formula & symmetry & system & method & result \\
\hline
Y₄Bi₃Sb & Pm3̄m & (110) slab & ML-DFT (r2SCAN) & E_ads(H) from r2SCAN 0.23 eV \\
Ta2Ge3 & R-3m & (10-14) surface & ML-RPBE & DFT (RPBE) adsorption energy for N* -0.74 eV \\
Cd₃O₂Cl₂ & P2₁/c & (111̄) slab & an ML model of the study of adsorption in HSE06+D4 (starting from r2SCAN's structures) & adsorption energy E_ads of OH calculated using HSE06 with the D4 dispersion correction 1.75 eV \\
Ca₄ScN₃ & R3̄m & (0001) slab & ML-DFT (r2SCAN) & adsorption energy of NH₃ calculated with the r²SCAN functional -1.10 eV \\
Ti₃CrC & Cmcm & (010) slab & ML-DFT (r2SCAN) & E_ads(H) from r2SCAN -1.11 eV \\
Pd6Ni7 & R-3m & (0001) surface & ML-RPBE & DFT (RPBE) adsorption energy for H* -0.34 eV \\
BePt5 & Cmmm & (131) surface & ML-RPBE & energy of adsorption of OH (GGA-RPBE) 0.17 eV \\
MnIr₂Al₄ & R3̄m & (0001) slab & ML-RPBE & DFT (RPBE) adsorption energy for H* -0.32 eV \\
Ir3C & Pnma & (001) surface & an ML model of the study of adsorption in HSE06+D4 (starting from r2SCAN+rVV10's structures) & H adsorption energy (HSE06+D4) -0.94 eV \\
Mn₅Be & Cmmm & (041) slab & ML-DFT (r2SCAN) & E_ads(H) from r2SCAN -0.68 eV \\
Sr₂Ge & Pnma & (001) slab & an ML model of the study of adsorption in HSE06+D4 (starting from r2SCAN's structures) & adsorption energy E_ads of OH calculated using HSE06 with the D4 dispersion correction -1.67 eV \\
Ga4BAs3 & P-43m & (111) surface & ML-RPBE & DFT (RPBE) adsorption energy for H* -0.53 eV \\
Cd₇Hf₆O₂₁ & R3̄ & (101̄4) slab & ML-RPBE & DFT (RPBE) adsorption energy for Cl* -0.23 eV \\
RhPdAu₆ & I4/mmm & (101) slab & ML-RPBE & energy of adsorption of CO (GGA-RPBE) -1.52 eV \\
YMnGe & Pnma & (101) slab & ML-RPBE & DFT (RPBE) adsorption energy for O* -2.51 eV \\
SmZn3As3 & Pnma & (100) surface & ML-RPBE & energy of adsorption of OH (GGA-RPBE) 0.09 eV \\
Ag₅Al₂ & C2/m & (001) slab & ML-RPBE & energy of adsorption of CH₃ (GGA-RPBE) 1.01 eV \\
ZnSnS₃ & Pnma & (121) slab & an ML model of the study of adsorption in HSE06 (starting from r2SCAN's structures) & H adsorption energy (HSE06) -0.08 eV \\
Ba₃Ga₃NbGe₂O₁₄ & P321 & (112̄0) slab & an ML model of the study of adsorption in HSE06+D4 (starting from r2SCAN's structures) & H adsorption energy (HSE06+D4) -0.28 eV \\
Ni2GeTe2Se & P21 & (001) surface & an ML model of the study of adsorption in HSE06+D4 (starting from r2SCAN's structures) & H adsorption energy (HSE06+D4) 0.04 eV \\
MgGa₂TeO₆ & C2/c & (100) slab & an ML model of the study of adsorption in HSE06+D4 (starting from r2SCAN's structures) & adsorption energy E_ads of CO calculated using HSE06 with the D4 dispersion correction -0.30 eV \\
VCu₅Al₂ & P4/mmm & (001) slab & ML-RPBE & energy of adsorption of CO (GGA-RPBE) -0.88 eV \\
SiMgNi4 & F-43m & (100) surface & ML-RPBE & DFT (RPBE) adsorption energy for N* 0.07 eV \\
CuRh₂S₄ & C2/m & (100) slab & an ML model of the study of adsorption in HSE06+D4 (starting from r2SCAN's structures) & adsorption energy E_ads of CO calculated using HSE06 with the D4 dispersion correction -1.37 eV \\